Properties predicted by machine learning for possibly hypothetical materials (not first-principles results)

[ML-r2SCAN] cubic La₃Bi₅O₁₂ (I4̄3m): stiffness matrix element C11 = 106 GPa
[ML-r2SCAN] hexagonal LaNaO₂ (P6₃/mmc): stiffness matrix element C11 = 158 GPa
[ML-r2SCAN+rVV10] orthorhombic Sr₃GaAs₃ (Pnma): stiffness matrix element C11 = 79 GPa
[ML-r2SCAN] tetragonal Co₅CuGa₄ (P4/mmm): stiffness matrix element C11 = 237 GPa
[ML-r2SCAN] monoclinic Ni₂Al₅ (C2/c): stiffness matrix element C11 = 222 GPa
[ML-r2SCAN] orthorhombic La₆Ru₅Ag (Immm): stiffness matrix element C11 = 124 GPa
[ML-r2SCAN] orthorhombic LaAuRu₂ (Cmcm): stiffness matrix element C11 = 187 GPa
[ML-r2SCAN+U] trigonal Mg₄Ta₂O₉ (P3̄c1): stiffness matrix element C11 = 299 GPa
[ML-r2SCAN] MgTa4Ir5 (P4/mmm): stiffness matrix element C11 = 418 GPa
[ML-r2SCAN] tetragonal La₂Cu₃Zn₄Al (P4̄m2): stiffness matrix element C11 = 116 GPa
[ML-r2SCAN+rVV10] rhombohedral Ga₈PTe₄S₃ (R3̄m): stiffness matrix element C11 = 99 GPa
[ML-r2SCAN] orthorhombic Hf₂ZnC (Cmcm): stiffness matrix element C11 = 296 GPa